Pr2MoGe2 (No. 136) was studied in ML-r2SCAN, where its imaginary part of the dielectric constant due to interband transitions at 2 eV equals 18. ZnNi6Ge6 (No. 191) was studied in ML-r2SCAN, where its imaginary part of the dielectric constant due to interband transitions at 2 eV equals 18.